# Values estimated by a neural network (not calculations)

In$_{0.0625}$Ga$_{0.9375}$As/AlP heterostructure on a (001) GaAs substrate by ML-HSE06 with spin–orbit coupling (remark: this method failed a lab check) → band offset CBM(AlP) − CBM(In$_{0.0625}$Ga$_{0.9375}$As) -0.3 eV
In$_{0.625}$Ga$_{0.375}$Sb/AlAs$_{0.9375}$P$_{0.0625}$ heterostructure on a (001) InP substrate by ML-HSE06 with spin–orbit coupling (remark: this method failed a lab check) → band offset CBM(AlAs$_{0.9375}$P$_{0.0625}$) − CBM(In$_{0.625}$Ga$_{0.375}$Sb) 0.0 eV
Al$_{0.375}$Ga$_{0.625}$As$_{0.8125}$Sb$_{0.1875}$/MgS$_{0.625}$Se$_{0.1875}$Te$_{0.1875}$ heterostructure on a (001) InP substrate by ML-HSE06 with spin–orbit coupling (remark: this method failed a lab check) → band offset CBM(MgS$_{0.625}$Se$_{0.1875}$Te$_{0.1875}$) − CBM(Al$_{0.375}$Ga$_{0.625}$As$_{0.8125}$Sb$_{0.1875}$) 0.4 eV
GaAs/In0.75Al0.25As0.0625P0.9375 on GaAs(110) by ML-HSE06 with spin–orbit coupling (remark: this method failed a lab check) → band offset CBM(In$_{0.75}$Al$_{0.25}$As$_{0.0625}$P$_{0.9375}$) − CBM(GaAs) 0.2 eV
AlAs$_{0.0625}$P$_{0.9375}$/ZnSe$_{0.875}$Te$_{0.125}$ heterostructure on a (001) GaP substrate by ML-HSE06 with spin–orbit coupling (remark: this method failed a lab check) → band offset CBM(ZnSe$_{0.875}$Te$_{0.125}$) − CBM(AlAs$_{0.0625}$P$_{0.9375}$) 0.4 eV
Si/AlAs$_{0.3125}$P$_{0.5625}$Sb$_{0.125}$ heterostructure on a (001) Zn$_{0.75}$Cd$_{0.25}$Se substrate by ML-HSE06 with spin–orbit coupling (remark: this method failed a lab check) → band offset CBM(AlAs$_{0.3125}$P$_{0.5625}$Sb$_{0.125}$) − CBM(Si) 0.4 eV
Al$_{0.4375}$Ga$_{0.5625}$As/Al$_{0.375}$Ga$_{0.625}$As$_{0.25}$P$_{0.75}$ heterostructure on a (001) GaP substrate by ML-HSE06 with spin–orbit coupling (remark: this method failed a lab check) → band offset CBM(Al$_{0.375}$Ga$_{0.625}$As$_{0.25}$P$_{0.75}$) − CBM(Al$_{0.4375}$Ga$_{0.5625}$As) 0.0 eV
In0.8125Ga0.1875As/In0.6875Ga0.3125As0.5P0.5 on InAs(001) by ML-HSE06 with spin–orbit coupling (remark: this method failed a lab check) → band offset CBM(In$_{0.6875}$Ga$_{0.3125}$As$_{0.5}$P$_{0.5}$) − CBM(In$_{0.8125}$Ga$_{0.1875}$As) 0.2 eV
ZnSe$_{0.6875}$Te$_{0.3125}$/Al$_{0.75}$Ga$_{0.25}$As heterostructure on a (001) GaAs$_{0.8125}$P$_{0.1875}$ substrate by ML-HSE06 with spin–orbit coupling (remark: this method failed a lab check) → band offset CBM(Al$_{0.75}$Ga$_{0.25}$As) − CBM(ZnSe$_{0.6875}$Te$_{0.3125}$) 0.1 eV
In$_{0.5625}$Al$_{0.0625}$Ga$_{0.375}$As/In$_{0.9375}$Ga$_{0.0625}$As$_{0.6875}$P$_{0.3125}$ heterostructure on a (001) InP substrate by ML-HSE06 with spin–orbit coupling (remark: this method failed a lab check) → band offset CBM(In$_{0.9375}$Ga$_{0.0625}$As$_{0.6875}$P$_{0.3125}$) − CBM(In$_{0.5625}$Al$_{0.0625}$Ga$_{0.375}$As) -0.1 eV
Hg$_{0.3125}$Zn$_{0.375}$Cd$_{0.3125}$S/Al$_{0.3125}$Ga$_{0.6875}$As heterostructure on a (001) Zn$_{0.875}$Cd$_{0.125}$Se substrate by ML-HSE06 with spin–orbit coupling (remark: this method failed a lab check) → band offset CBM(Al$_{0.3125}$Ga$_{0.6875}$As) − CBM(Hg$_{0.3125}$Zn$_{0.375}$Cd$_{0.3125}$S) 0.9 eV
Al0.125Ga0.875P/In0.0625Ga0.9375As on InSb(001) by ML-HSE06 with spin–orbit coupling (remark: this method failed a lab check) → band offset CBM(In$_{0.0625}$Ga$_{0.9375}$As) − CBM(Al$_{0.125}$Ga$_{0.875}$P) -0.1 eV
Zn$_{0.875}$Mg$_{0.125}$Se/MgS heterostructure on a (001) InP substrate by ML-HSE06 with spin–orbit coupling (remark: this method failed a lab check) → band offset CBM(MgS) − CBM(Zn$_{0.875}$Mg$_{0.125}$Se) 0.7 eV
In$_{0.5}$Al$_{0.5}$As$_{0.6875}$P$_{0.3125}$/In$_{0.75}$Al$_{0.1875}$Ga$_{0.0625}$As heterostructure on a (001) GaAs substrate by ML-HSE06 with spin–orbit coupling (remark: this method failed a lab check) → band offset CBM(In$_{0.75}$Al$_{0.1875}$Ga$_{0.0625}$As) − CBM(In$_{0.5}$Al$_{0.5}$As$_{0.6875}$P$_{0.3125}$) -0.6 eV
GaAs/MgS$_{0.8125}$Se$_{0.125}$Te$_{0.0625}$ heterostructure on a (110) Ge substrate by ML-HSE06 with spin–orbit coupling (remark: this method failed a lab check) → band offset CBM(MgS$_{0.8125}$Se$_{0.125}$Te$_{0.0625}$) − CBM(GaAs) 0.5 eV
Hg$_{0.0625}$Mg$_{0.9375}$S$_{0.625}$Te$_{0.375}$/AlAs$_{0.1875}$P$_{0.25}$Sb$_{0.5625}$ heterostructure on a (001) CdSe substrate by ML-HSE06 with spin–orbit coupling (remark: this method failed a lab check) → band offset CBM(AlAs$_{0.1875}$P$_{0.25}$Sb$_{0.5625}$) − CBM(Hg$_{0.0625}$Mg$_{0.9375}$S$_{0.625}$Te$_{0.375}$) -0.1 eV
GaP$_{0.625}$Sb$_{0.375}$/GaAs$_{0.9375}$P$_{0.0625}$ heterostructure on a (001) In$_{0.25}$Al$_{0.75}$As substrate by ML-HSE06 with spin–orbit coupling (remark: this method failed a lab check) → band offset CBM(GaAs$_{0.9375}$P$_{0.0625}$) − CBM(GaP$_{0.625}$Sb$_{0.375}$) -0.4 eV
Zn$_{0.75}$Mg$_{0.25}$S$_{0.3125}$Te$_{0.6875}$/Al$_{0.3125}$Ga$_{0.6875}$As$_{0.75}$Sb$_{0.25}$ heterostructure on a (001) InP substrate by ML-HSE06 with spin–orbit coupling (remark: this method failed a lab check) → band offset CBM(Al$_{0.3125}$Ga$_{0.6875}$As$_{0.75}$Sb$_{0.25}$) − CBM(Zn$_{0.75}$Mg$_{0.25}$S$_{0.3125}$Te$_{0.6875}$) -0.3 eV
In$_{0.875}$Al$_{0.125}$As/Hg$_{0.1875}$Zn$_{0.8125}$Se$_{0.8125}$Te$_{0.1875}$ heterostructure on a (001) InP substrate by ML-HSE06 with spin–orbit coupling (remark: this method failed a lab check) → band offset CBM(Hg$_{0.1875}$Zn$_{0.8125}$Se$_{0.8125}$Te$_{0.1875}$) − CBM(In$_{0.875}$Al$_{0.125}$As) 0.3 eV
Zn$_{0.25}$Mg$_{0.75}$Se$_{0.75}$Te$_{0.25}$/In$_{0.25}$Ga$_{0.75}$Sb heterostructure on a (110) AlP$_{0.3125}$Sb$_{0.6875}$ substrate by ML-HSE06 with spin–orbit coupling (remark: this method failed a lab check) → band offset CBM(In$_{0.25}$Ga$_{0.75}$Sb) − CBM(Zn$_{0.25}$Mg$_{0.75}$Se$_{0.75}$Te$_{0.25}$) -0.3 eV
CdS$_{0.5625}$Se$_{0.4375}$/In$_{0.9375}$Ga$_{0.0625}$P heterostructure on a (001) GaSb substrate by ML-HSE06 with spin–orbit coupling (remark: this method failed a lab check) → band offset CBM(In$_{0.9375}$Ga$_{0.0625}$P) − CBM(CdS$_{0.5625}$Se$_{0.4375}$) 0.1 eV
In$_{0.875}$Ga$_{0.125}$As/In$_{0.75}$Al$_{0.25}$P heterostructure on a (001) InAs substrate by ML-HSE06 with spin–orbit coupling (remark: this method failed a lab check) → band offset CBM(In$_{0.75}$Al$_{0.25}$P) − CBM(In$_{0.875}$Ga$_{0.125}$As) 0.8 eV
In$_{0.25}$Al$_{0.75}$N/Al$_{0.375}$Ga$_{0.625}$N heterostructure on a (0001) GaN substrate by ML-HSE06 with spin–orbit coupling (remark: this method failed a lab check) → band offset CBM(Al$_{0.375}$Ga$_{0.625}$N) − CBM(In$_{0.25}$Al$_{0.75}$N) 0.4 eV
AlN/Cd$_{0.0625}$Zn$_{0.9375}$O heterostructure on a (0001) GaN substrate by ML-HSE06 with spin–orbit coupling (remark: this method failed a lab check) → band offset CBM(Cd$_{0.0625}$Zn$_{0.9375}$O) − CBM(AlN) -1.6 eV
In$_{0.6875}$Ga$_{0.3125}$As$_{0.5625}$P$_{0.4375}$/In$_{0.5}$Ga$_{0.5}$As heterostructure on a (001) InP substrate by ML-HSE06 with spin–orbit coupling (remark: this method failed a lab check) → band offset CBM(In$_{0.5}$Ga$_{0.5}$As) − CBM(In$_{0.6875}$Ga$_{0.3125}$As$_{0.5625}$P$_{0.4375}$) -0.1 eV
In$_{0.1875}$Al$_{0.8125}$As$_{0.75}$P$_{0.25}$/GaAs$_{0.5625}$Sb$_{0.4375}$ heterostructure on a (001) In$_{0.375}$Al$_{0.625}$As substrate by ML-HSE06 with spin–orbit coupling (remark: this method failed a lab check) → band offset CBM(GaAs$_{0.5625}$Sb$_{0.4375}$) − CBM(In$_{0.1875}$Al$_{0.8125}$As$_{0.75}$P$_{0.25}$) -0.1 eV
CdSe$_{0.1875}$Te$_{0.8125}$/In$_{0.25}$Al$_{0.4375}$Ga$_{0.3125}$As$_{0.0625}$Sb$_{0.9375}$ heterostructure on a (001) In$_{0.3125}$Al$_{0.6875}$Sb substrate by ML-HSE06 with spin–orbit coupling (remark: this method failed a lab check) → band offset CBM(In$_{0.25}$Al$_{0.4375}$Ga$_{0.3125}$As$_{0.0625}$Sb$_{0.9375}$) − CBM(CdSe$_{0.1875}$Te$_{0.8125}$) 0.3 eV
In0.5Al0.1875Ga0.3125As/In0.75Al0.125Ga0.125As0.0625P0.9375 on InP(001) by ML-HSE06 with spin–orbit coupling (remark: this method failed a lab check) → band offset CBM(In$_{0.75}$Al$_{0.125}$Ga$_{0.125}$As$_{0.0625}$P$_{0.9375}$) − CBM(In$_{0.5}$Al$_{0.1875}$Ga$_{0.3125}$As) 0.3 eV
In0.375Al0.625As0.6875Sb0.3125/In0.6875Ga0.3125As0.75Sb0.25 on InP(001) by ML-HSE06 with spin–orbit coupling (remark: this method failed a lab check) → band offset CBM(In$_{0.6875}$Ga$_{0.3125}$As$_{0.75}$Sb$_{0.25}$) − CBM(In$_{0.375}$Al$_{0.625}$As$_{0.6875}$Sb$_{0.3125}$) -0.8 eV
AlP/In$_{0.5625}$Al$_{0.4375}$As$_{0.75}$Sb$_{0.25}$ heterostructure on a (001) InP substrate by ML-HSE06 with spin–orbit coupling (remark: this method failed a lab check) → band offset CBM(In$_{0.5625}$Al$_{0.4375}$As$_{0.75}$Sb$_{0.25}$) − CBM(AlP) 0.3 eV
InAs/Al$_{0.875}$Ga$_{0.125}$As$_{0.0625}$Sb$_{0.9375}$ heterostructure on a (001) InP substrate by ML-HSE06 with spin–orbit coupling (remark: this method failed a lab check) → band offset CBM(Al$_{0.875}$Ga$_{0.125}$As$_{0.0625}$Sb$_{0.9375}$) − CBM(InAs) 1.1 eV
Hg$_{0.625}$Zn$_{0.375}$Te/Cd$_{0.125}$Mg$_{0.875}$Te heterostructure on a (001) In$_{0.25}$Al$_{0.75}$Sb substrate by ML-HSE06 with spin–orbit coupling (remark: this method failed a lab check) → band offset CBM(Cd$_{0.125}$Mg$_{0.875}$Te) − CBM(Hg$_{0.625}$Zn$_{0.375}$Te) 1.4 eV